# Properties predicted by machine learning for materials that may not exist

Calculations on the Ta-terminated ε-Fe2N-structured Ta$_{2}$N (0001)/Tl (0001) interface with ML-r2SCAN+rVV10 (remark: this method failed a lab check) yield an ideal work of separation of 2.40 J/m2.

With ML-r2SCAN+rVV10, we obtain for Sc(0001) on TiC(110) (rock salt structure) (remark: this method failed a lab check) an ideal work of separation of 4.92 J/m2.

With ML-r2SCAN+rVV10, we obtain for CuAu(101) on VSi-ended V3Si(001) (A15 structure) (remark: this method failed a lab check) an ideal work of separation of 3.37 J/m2.

Calculations on the ζ-Fe2N-structured V$_{2}$C (111)/Ni (001) interface with ML-r2SCAN+rVV10 (remark: this method failed a lab check) yield an ideal work of separation of 4.30 J/m2.

Calculations on the N-terminated antiperovskite-structured Ti$_{3}$AlN (111)/TiN (001) interface with ML-r2SCAN+rVV10 (remark: this method failed a lab check) yield an ideal work of separation of 2.16 J/m2.

Calculations on the delafossite-structured PdCoO$_{2}$ (01$\bar{1}$2)/Sb (0001) interface with ML-r2SCAN+rVV10 (remark: this method failed a lab check) yield an ideal work of separation of 0.84 J/m2.

Calculations on CuAu(101) on Nb-ended Nb2AlC(0001) (211 MAX structure) with ML-r2SCAN+rVV10 (remark: this method failed a lab check) yield an ideal work of separation of 4.12 J/m2.

Calculations on Ni(001) on TiSi2(010) (C49 structure) with ML-r2SCAN+rVV10 (remark: this method failed a lab check) yield an ideal work of separation of 4.44 J/m2.

With ML-r2SCAN+rVV10, we obtain for the rutile-structured RuO$_{2}$ (110)/Cd (0001) interface (remark: this method failed a lab check) an ideal work of separation of 1.51 J/m2.

Calculations on the N-terminated ε-Fe2N-structured Ta$_{2}$N ($\bar{1}$2$\bar{1}$1)/Tl (0001) interface with ML-r2SCAN+rVV10 (remark: this method failed a lab check) yield an ideal work of separation of 1.44 J/m2.

With ML-r2SCAN+rVV10, we obtain for the tungsten carbide-structured MoC (10$\bar{1}$1)/Cd (0001) interface (remark: this method failed a lab check) an ideal work of separation of 1.95 J/m2.

Calculations on Sb(0001) on Sr-ended SrSnO3(010) (orthorhombic perovskite structure) with ML-r2SCAN+rVV10 (remark: this method failed a lab check) yield an ideal work of separation of 0.36 J/m2.

Calculations on the rock salt-structured BaO (110)/W (110) interface with ML-r2SCAN+rVV10 (remark: this method failed a lab check) yield an ideal work of separation of 1.75 J/m2.

Calculations on the MoSi-terminated W5Si3-structured Mo$_{5}$Si$_{3}$ (110)/Pt (111) interface with ML-r2SCAN+rVV10 (remark: this method failed a lab check) yield an ideal work of separation of 4.95 J/m2.

With ML-r2SCAN+rVV10, we obtain for Sn(100) on N-ended Ti3AlN(111) (antiperovskite structure) (remark: this method failed a lab check) an ideal work of separation of 1.72 J/m2.

Calculations on the S-terminated 211 MAX-structured Ti$_{2}$SC (0001)/Ti (0001) interface with ML-r2SCAN+rVV10 (remark: this method failed a lab check) yield an ideal work of separation of 4.04 J/m2.

Calculations on Pb(111) on Sr-ended SrSnO3(010) (orthorhombic perovskite structure) with ML-r2SCAN+rVV10 (remark: this method failed a lab check) yield an ideal work of separation of 0.52 J/m2.

With ML-r2SCAN+rVV10, we obtain for Pd(111) on Al-ended Ti3AlC2(0001) (312 MAX structure) (remark: this method failed a lab check) an ideal work of separation of 4.60 J/m2.

With ML-r2SCAN+rVV10, we obtain for Ru(0001) on Ta2C(01−11) (anti-CdI2 structure) (remark: this method failed a lab check) an ideal work of separation of 4.83 J/m2.

With ML-r2SCAN+rVV10, we obtain for the Mo-terminated CuAl2-structured Mo$_{2}$B (001)/Sc (0001) interface (remark: this method failed a lab check) an ideal work of separation of 3.91 J/m2.

Calculations on the ζ-Fe2N-structured W$_{2}$C (101)/Ba (110) interface with ML-r2SCAN+rVV10 (remark: this method failed a lab check) yield an ideal work of separation of 2.22 J/m2.

Calculations on La(001) on Na2O(110) (antifluorite structure) with ML-r2SCAN+rVV10 (remark: this method failed a lab check) yield an ideal work of separation of 1.44 J/m2.

With ML-r2SCAN+rVV10, we obtain for the FeSi-structured CoSi (110)/Co (0001) interface (remark: this method failed a lab check) an ideal work of separation of 3.74 J/m2.

With ML-r2SCAN+rVV10, we obtain for the rhombohedral MoB2-structured MoB$_{2}$ (01$\bar{1}$2)/Y (0001) interface (remark: this method failed a lab check) an ideal work of separation of 3.81 J/m2.

Calculations on the Re-terminated rhenium diboride-structured ReB$_{2}$ (0001)/Rh (001) interface with ML-r2SCAN+rVV10 (remark: this method failed a lab check) yield an ideal work of separation of 5.86 J/m2.

With ML-r2SCAN+rVV10, we obtain for the wurtzite-structured BeO (11$\bar{2}$0)/Pb (111) interface (remark: this method failed a lab check) an ideal work of separation of 0.33 J/m2.

With ML-r2SCAN+rVV10, we obtain for the orthorhombic perovskite-structured LaScO$_{3}$ (100)/CuZn (110) interface (remark: this method failed a lab check) an ideal work of separation of 1.12 J/m2.

With ML-r2SCAN+rVV10, we obtain for the β-NaFeO2-structured LiGaO$_{2}$ (100)/Bi (0001) interface (remark: this method failed a lab check) an ideal work of separation of 0.66 J/m2.

Calculations on the M′-fergusonite-structured YTaO$_{4}$ (010)/CoAl (110) interface with ML-r2SCAN+rVV10 (remark: this method failed a lab check) yield an ideal work of separation of 0.75 J/m2.

With ML-r2SCAN+rVV10, we obtain for Tl(0001) on Al-ended LiAlO2(101) (γ-LiAlO2 structure) (remark: this method failed a lab check) an ideal work of separation of 0.66 J/m2.

With ML-r2SCAN+rVV10, we obtain for the Fe2P-structured Pd$_{2}$Si (0001)/Ru (0001) interface (remark: this method failed a lab check) an ideal work of separation of 3.68 J/m2.

With ML-r2SCAN+rVV10, we obtain for the rock salt-structured NaCl (001)/Ir (111) interface (remark: this method failed a lab check) an ideal work of separation of 0.47 J/m2.